At the ML-r2SCAN level, a (210) slab of cubic BaO₂ (barium peroxide) (Pa3̄, no. 205) shows an ionization potential (IP) of 3.27 eV.
According to ML-r2SCAN, a (11̄2) slab of triclinic BBaBiO₆Sr (P1̄, no. 2) has an ionization potential (IP) of 5.58 eV.
According to ML-r²SCAN+rVV10, a (130) slab of orthorhombic CuInSe₃U (Cmcm, no. 63) has an ionization potential (IP) of 4.46 eV.
At the ML-r2SCAN level, a (100) slab of tetragonal BeIn₂Te₄ (I4̄, no. 82) shows an ionization potential (IP) of 5.49 eV.
According to ML-r2SCAN, a (102) slab of monoclinic Al₃Cd₂Li₃S₁₀Zn₂ (P2₁, no. 4) has an ionization potential (IP) of 6.29 eV.
According to ML-r²SCAN+rVV10, a (011̄2) slab of rhombohedral InBO₃ (indium borate) (R3̄c, no. 167) has an ionization potential (IP) of 7.58 eV.
According to ML-r2SCAN, a (11̄0) slab of triclinic CaLi₄Mg₂N₆Si₂ (P1̄, no. 2) has an ionization potential (IP) of 3.39 eV.
According to ML-r2SCAN, a (010) slab of monoclinic Cd₃KLiO₄ (Cm, no. 8) has an ionization potential (IP) of 4.75 eV.